Machine-learning estimates, not calculations

crystal & functional & remark & result \\
\hline
Pm$\bar{3}$n V$_{3}$Ge(100) grown on I4$_{1}$/amd MoB(001) & ML-predicted r²SCAN+rVV10 & - & work per unit area to separate the interface into two free surfaces 3.96 J m⁻² \\
F$\bar{4}$3m CdS(110) grown on Immm RbO(011) & ML-predicted r²SCAN+rVV10 & - & work per unit area to separate the interface into two free surfaces 0.31 J m⁻² \\
Pm$\bar{3}$n Mo$_{3}$Ge(111) grown on Fd$\bar{3}$m Si(111) & ML-predicted r²SCAN+rVV10 & this method failed a lab check: work of separation & work per unit area to separate the interface into two free surfaces 4.2 J m⁻² \\
Zr(0001) on SnO2-ended BaSnO3(001) (cubic perovskite structure) & ML-predicted r²SCAN+rVV10 & this method failed a lab check: a work of adhesion's change between two substrates & reversible work per unit area to separate the interface into two free surfaces 3.78 J m⁻² \\
CuAu(101) on KBr(110) (rock salt structure) & ML-predicted r²SCAN+rVV10 & this method failed a lab check: a work of adhesion's change between two substrates & reversible work per unit area to separate the interface into two free surfaces 0.52 J m⁻² \\
P4$_{2}$/mnm MgSb$_{2}$O$_{6}$(100) grown on P$\bar{3}$1m CdAs$_{2}$O$_{6}$(10$\bar{1}$2) & ML-predicted r²SCAN+rVV10 & - & work per unit area to separate the interface into two free surfaces 1.1 J m⁻² \\
Pnma Sb$_{2}$S$_{3}$(100) grown on I4/mmm Ba$_{2}$ZrS$_{4}$(001) & ML-predicted r²SCAN+rVV10 & - & work per unit area to separate the interface into two free surfaces 0.36 J m⁻² \\
R$\bar{3}$m Sb(0001) grown on P2$_{1}$/c Bi$_{2}$O$_{3}$(010) & ML-predicted r²SCAN+rVV10 & this method failed a lab check: work of separation & work per unit area to separate the interface into two free surfaces 0.27 J m⁻² \\
P63mc BeO(11-20) on R-3m BaGeF6(11-20) & ML-predicted r²SCAN+rVV10 & - & work per unit area to separate the interface into two free surfaces 0.38 J m⁻² \\